Estimates for ideal, clean interfaces

cubic HoHg(110)/orthorhombic CsO(011) stack
functional: surrogate r2SCAN+rVV10
remark: this method failed a lab check: work of separation
work of separation: 0.6 J/m²

P63/mmc Lu(10-11) on F-43m ScNiSb(110)
functional: surrogate r2SCAN+rVV10
remark: this method failed a lab check: work of separation
work of separation: 2.5 J/m²

orthorhombic ZrPtGe(101)/tetragonal Cu₂HgGeS₄(110) stack
functional: surrogate r2SCAN+rVV10
remark: this method failed a lab check: work of separation
work of separation: 1.8 J/m²

P63mc CdS(11-20) on P63mc MgTe(10-10)
functional: surrogate r2SCAN+rVV10
work of separation: 0.5 J/m²

rhombohedral Ga₂O₃(101̄1)/monoclinic InNbO₄(010) stack
functional: surrogate r2SCAN+rVV10
work of separation: 1.4 J/m²

Ba(110)/B-terminated MgB₂(101̄4) stack
functional: surrogate r2SCAN+rVV10
remark: this method has passed no lab check, and failed one on pairs that react
work of separation: 1.6 J/m²

cubic Fe₃Al(110)/cubic TbN(100) stack
functional: surrogate r2SCAN+rVV10
remark: this method failed a lab check: work of separation
work of separation: 2.6 J/m²

P6/mmm LaZn5(0001) on Fm-3m Ag(111)
functional: surrogate r2SCAN+rVV10
work of separation: 2.2 J/m²